In place of calculations or measurements, all entries below give a machine-learned model's estimate of what the named method would yield. Some random noise has been added.

Based on ML-HSE06, the binding energy (positive if they attract) (between neutral defects) for a strontium–platinum defect pair (Sr_Ge–Pt_Ge) in quartz-type germanium dioxide is estimated at about 2.3 eV.
For the In-C pair (In_Ga–C_N) in wurtzite GaN, the E_bind (neutral pair from neutral constituents, energy cost of separating the pair) at the ML-HSE06 level of theory is about 0.42 eV.
The ML-HSE06 result for the binding energy of the complex (neutral defects, energy cost of separating the pair) of Cl on O's site next to H on O's site in MgO (Fm-3m) is about 2.7 eV.
Within ML-HSE06, the binding energy of the complex (energy cost of separating the pair) for neutral pair from neutral constituents for a nitrogen–arsenic defect pair (NO–AsCe) in ceria (CeO2) comes to 2.0 eV.
Within the ML-HSE06 approximation, the binding energy (neutral pair from neutral constituents, positive means attraction) for a Ge vacancy adjacent to Sr on the Ge site in rutile GeO₂ (P4₂/mnm) takes the value 1.5 eV.
Modelling a Si-for-O substitution adjacent to an O interstitial in α-quartz GeO2 (P3121) with ML-HSE06, one finds that the pairing energy (neutral defects, isolated defects minus complex) is 4.21 eV.
With the ML-HSE06 functional, the pair binding energy for neutral defects (positive if bound) for the gold–antimony complex (Au_Ga–Sb_As) in cubic GaAs works out to about 0.4 eV.
